Every entry in this file is a machine-learned estimate of what the listed functional would return, not a calculated or measured result. Some random noise has been added.

ML-HSE predicts the pair binding energy (positive if bound) for neutral defects for the W$_{Ge}$–Cu$_{i}$ pair in zinc-blende Si$_{0.5}$Ge$_{0.5}$ (an ordered alloy) to be 2.3 eV.
For the binding energy of the complex for neutral defects (energy released on pairing) for substitutional Na adjacent to a N interstitial defect (Na_{Ge}–N_{i}) in Ge, the ML-HSE value is 2.2 eV.
Question: For a hydrogen–chromium defect pair (H_i–Cr_i) in diamond cubic silicon, what is the E_bind for neutral pair from neutral constituents (positive means attraction) in ML-HSE? Answer: 1.5 eV.
Method: ML-HSE; property: association energy (positive if bound) for neutral defects; structure: the S interstitial adjacent to a Mn dopant on a Ge site in zincblende SiGe (modeled as an ordered alloy); value: 1.51 eV.
If you need the interstitial trapping energy for the complex formed when an extra B atom between lattice sites joins the dopant-decorated vacancy B3V in Si-I (remark: all defects neutral), ML-HSE gives 5.00 eV.
For H on Ge's site next to Mn on Ge's site in diamond-cubic Ge (Fd-3m), the binding energy (positive if they attract) (between neutral defects) expected from ML-HSE is 1.2 eV.
ML-HSE | vanadium on Ge's site next to Y on Si's site in zinc-blende SiGe (F-43m, an ordered alloy) | pairing energy (neutral defects, energy released on pairing) | 3.1 eV
Property: binding energy (positive if they attract) (between neutral defects); system: a substitutional Mg impurity paired with a Mo interstitial in α-Ge; ML-HSE value: about 1.9 eV.
What does ML-HSE give for the complex binding energy for neutral defects (positive means attraction) of the (P_Ge + Ptᵢ) complex in zinc-blende Si₀.₅Ge₀.₅ (#216, ordered alloy)? about 0.58 eV.
